Surrogate-model predictions

Calculations on a W₅Si₃ (110) [I4/mcm]/MgB₂ (101̄0) [P6/mmm] junction with estimated r2SCAN+rVV10 yield a work of separation of 5.2 J/m2.

With estimated r2SCAN+rVV10, we obtain for a TbTe (100) [Fm3̄m]/CoPt (001) [P4/mmm] junction a work of separation of 2.7 J/m2.

Calculations on Cmcm Ta3N5(001) on I4/mmm KAgO(110) with estimated r2SCAN+rVV10 yield a work of separation of 1.55 J/m2.

Calculations on a NbIr (101) [P4/mmm]/La₁₀Si₈O₃ (101̄0) [P6/mmm] junction with estimated r2SCAN+rVV10 yield a work of separation of 3.13 J/m2.

With estimated r2SCAN+rVV10, we obtain for a ZrGe₂ (010) [Cmcm]/CeO₂ (110) [Fm3̄m] junction (remark: this method failed a lab check: work of separation) a work of separation of 2.75 J/m2.

With estimated r2SCAN+rVV10, we obtain for a NiAs (101̄1) [P6₃/mmc]/Pd₄Se (100) [P4̄2₁c] junction a work of separation of 3.09 J/m2.

Calculations on I4/mmm Y2BiO2(103) on Immm Nb3B4(001) with estimated r2SCAN+rVV10 yield a work of separation of 2.44 J/m2.

Calculations on a Re (101̄0) [P6₃/mmc]/YSi₂ (101̄1) [P6/mmm] junction with estimated r2SCAN+rVV10 yield a work of separation of 3.57 J/m2.